Rough figures, taken from calculations and perturbed at random

The Ge interstitial carrying total charge +2 in 4H-SiC was studied in approximate HSE06, where its activation energy for migration (within the (0 0 1) plane) equals 1.9 eV.